# Neural-network predictions for known or invented materials (not calculations)

Calculations on Ag2Ba3(PO4)3 (#15) with ML-r2SCAN yield a hole DOS mass mdh of 8.2 m_0.
With ML-r2SCAN+U+rVV10, we obtain for LiAgNpBr6 (#163) a hole DOS mass mdh of 4.0 m_0.
Calculations on N8H16I2O4U (#2) with ML-r2SCAN+rVV10 yield a hole DOS mass mdh of 6.6 m_0.
With ML-r2SCAN, we obtain for BaNp(PO4)2 (#15) a hole DOS mass mdh of 16.2 m_0.
With ML-r2SCAN, we obtain for BaNdAlO4 (#19) a hole DOS mass mdh of 6.4 m_0.
Calculations on SrCaGeP2 (#15) with ML-r2SCAN yield a hole DOS mass mdh of 1.33 m_0.
Calculations on SrBiCrO4 (P-1) with ML-r2SCAN+U yield a hole DOS mass mdh of 7.7 m_0.
With ML-r2SCAN+rVV10, we obtain for Sr2BiInTe5 (#36) a hole DOS mass mdh of 1.10 m_0.
With ML-r2SCAN+rVV10, we obtain for Mg2SI2 (#166) a hole DOS mass mdh of 3.05 m_0.
With ML-r2SCAN, we obtain for Bi2Mo4O15 (#2) a hole DOS mass mdh of 4.3 m_0.
Calculations on CdIBr2 (#2) with ML-r2SCAN+rVV10 yield a hole DOS mass mdh of 3.77 m_0.
Calculations on SrK2S2 (#164) with ML-r2SCAN yield a hole DOS mass mdh of 5.0 m_0.
Calculations on ScMgVO5 (#14) with ML-r2SCAN yield a hole DOS mass mdh of 7.3 m_0.
With ML-r2SCAN, we obtain for Sr3CuRhO6 (R-3c) a hole DOS mass mdh of 5.4 m_0.
Calculations on LiCdScCl6 (#163) with ML-r2SCAN yield a hole DOS mass mdh of 6.6 m_0.
Calculations on AuInO2 (R-3m) with ML-r2SCAN yield a hole DOS mass mdh of 2.86 m_0.